These calculated values have been blurred a little, so none is exact

approximate HSE06 gives the F_O-H_i pair in α-quartz SiO2 (remark: the host may rearrange around F_O(0)) a binding energy with pair and constituents neutral of 4.64 eV.
approximate HSE06 gives a complex of one N atom in place of a host O atom and the Y_Zr substitutional defect at nearest-neighbour separation in HfZrO4 (Pc) (an ordered alloy) a binding energy when E_F lies at the conduction band's bottom of -0.24 eV.
approximate HSE06 predicts that Cu substituting for Ga in the first coordination shell of a single Te atom replacing As in zinc-blende GaAs (F-43m) has a binding energy of the pair in charge state 0 of 0.94 eV.
approximate HSE06 gives Lu on the Hf sublattice and a single Ca atom replacing Hf side by side in monoclinic HfO2 (P21/c) a binding energy for Ca_Hf(-2) + Lu_Hf(-1) → Ca_Hf–Lu_Hf(-3) of -0.26 eV.
approximate HSE06 gives the Sn_In-V_As complex in In0.5Ga0.5As, with In and Ga in alternate (001) planes (the real alloy is mostly random) a binding energy at E_F = mid-gap of -0.11 eV.
approximate HSE06 gives a Si antisite on the C site adjacent to a vanadium-on-Si substitution in 4H-SiC (P6₃mc) a complex binding energy (energy released on pairing) for Si_C[+] + vanadium_Si[+] ⇌ (Si_C–vanadium_Si)[2+] of 1.44 eV.
approximate HSE06 predicts that a nearest-neighbor pair of Hf substituting for In and Al replacing a Zn atom in InGaZnO4 (P2/m) (an ordered alloy) has a binding energy of the pair in charge state +2 of -0.13 eV.
approximate HSE06 predicts that C substituting for Ga paired with C substituting for N in wurtzite GaN (remark: the host may rearrange around C_Ga–C_N(+4); C_Ga–C_N(+4) may not be converged; the host may rearrange around C_N(+3)) has a binding energy (positive if they attract) (C_Ga(+1) + C_N(+3) → C_Ga–C_N(+4)) of 2.93 eV.
approximate HSE06 predicts that the H interstitial and a single O interstitial side by side in diamond cubic Si has a binding energy (attraction positive) for H_i(+1) + O_i(0) → H_i–O_i(+1) of 0.54 eV.
approximate HSE06 gives the Zn_Ga substitutional defect directly beside one Fe atom in place of a host Ga atom in β-Ga2O3 a complex binding energy for total charge -1 of -0.31 eV.
approximate HSE06 gives a complex of germanium at a zirconium site and an Y_Zr substitution in monoclinic ZrO2 a binding energy of the -1 complex of 0.34 eV.
approximate HSE06 predicts that Al on La's site next to interstitial O in A-La2O3 has an energy released by the reaction Al_La(0) + O_i(0) → Al_La–O_i(0) of 0.01 eV.
approximate HSE06 predicts that Mg on the Al sublattice as a nearest neighbour of the Mg_Al substitutional defect in θ-Al2O3 has a binding energy of the 0 complex of -0.16 eV.